Estimated by a model fitted to DFT

LaZn5(0001) on top of hexagonal MoTe2(0001); estimated r2SCAN+rVV10 (remark: this method failed a lab check: work of separation); ideal work of separation (W_sep): 0.71 J m⁻²
P42/mnm TaO2(110) on P4/nmm LaOCl(001); estimated r2SCAN+rVV10 (remark: this method failed a lab check: work of separation); ideal work of separation (W_sep): 0.66 J m⁻²
Nb(100) on top of ErSb(100); estimated r2SCAN+rVV10; ideal work of separation (W_sep): 2.39 J m⁻²
Cmcm CaAg(001) on Pnma LaInO3(110); estimated r2SCAN+rVV10 (remark: this method failed a lab check: work of separation); ideal work of separation (W_sep): 1.83 J m⁻²
MgB2(10-11) on top of SrCl2(111); estimated r2SCAN+rVV10 (remark: this method failed a lab check: work of separation); ideal work of separation (W_sep): 0.48 J m⁻²
NiB(010) on top of ThRh3(100); estimated r2SCAN+rVV10; ideal work of separation (W_sep): 5.16 J m⁻²
KO(010) on top of NaI(100); estimated r2SCAN+rVV10; ideal work of separation (W_sep): 0.41 J m⁻²
NbGa3(112) on top of cubic LaAlO3(110); estimated r2SCAN+rVV10 (remark: this method failed a lab check: work of separation); ideal work of separation (W_sep): 1.32 J m⁻²